All values below are estimates from a machine-learned model of what the named method would give, not calculations or measurements. Some random noise has been added.

[ML-estimated HSE] The binding energy (neutral pair from neutral constituents, energy released on pairing) for C on Ge's site next to interstitial Nb in diamond-cubic Ge (Fd-3m) is 1.06 eV.
In the case of an interstitial Ti atom held at a vacancy whose nearest neighbours include four Zn in Si-I (remark: all defects neutral), the stepwise interstitial binding energy from ML-estimated HSE is 2.0 eV.
In this work, the pairing energy (energy released on pairing) for neutral defects for the complex formed by sulfur in an interstitial position and vanadium in an interstitial position in gallium arsenide at the ML-estimated HSE level is 1.32 eV.
Result for Cr at an interstitial site adjacent to Cr at an interstitial site in diamond cubic silicon (Fd-3m), ML-estimated HSE level, binding energy for neutral pair from neutral constituents (energy released on pairing): 0.99 eV.
